The following values are all machine-learning estimates of the named functional's results, rather than calculations or measurements. Some random noise has been added.

What does ML-HSE06 give for the cluster binding energy (isolated neutral vacancy and dopants minus the neutral cluster) of the dopant-decorated vacancy P2BV in diamond cubic Si (Fd3̄m)? 3.90 eV.
Entry for the MgB3V complex in diamond-cubic Ge (Fd-3m): ML-HSE06 total binding energy (neutral cluster relative to all its separate neutral parts, positive if bound) = about 1.19 eV.
Going by ML-HSE06, the incremental binding energy (separate cluster and interstitial minus the combined complex, all neutral) for N at an interstitial site trapped by a vacant site bordered by three Se in substitutional positions in diamond cubic Si (Fd-3m) should be 1.7 eV.
The ML-HSE06 functional places the interstitial trapping energy for the F interstitial bound to a complex of one vacancy and four Sn on adjoining lattice sites in Si (remark: all defects neutral) at about 1.23 eV.
The ML-HSE06 prediction for the interstitial-to-cluster binding energy of a single Hf interstitial added to a vacant site bordered by one Ga in substitutional positions in diamond cubic silicon (Fd$\bar{3}$m) (remark: all defects neutral) is about 3.1 eV.
Checked the ML-HSE06 E$_{bind}$ (isolated defects minus complex) for neutral pair from neutral constituents for the (Sn$_\text{Ge}$–H$_\text{Ge}$) defect complex in germanium and got 0.8 eV.
Using ML-HSE06, we find that the incremental binding energy (separate cluster and interstitial minus the combined complex, all neutral) for an extra Zn atom between lattice sites bound to a complex of one vacancy and three Bi on adjoining lattice sites in diamond-cubic Ge (Fd-3m, cubic) is 2.35 eV.
The predicted binding energy (positive if they attract) (between neutral defects) for Al on the Si site adjacent to Be on the Ge site (AlSi–BeGe) in zinc blende Si0.5Ge0.5 (#216, compositionally ordered alloy), using ML-HSE06, is about 0.1 eV.
In the ML-HSE06 description of the vacancy–O complex (Va_{Ge}–O_{Si}) in zincblende Si0.5Ge0.5 (ordered alloy phase), the association energy (neutral pair from neutral constituents, energy cost of separating the pair) is 1.4 eV.
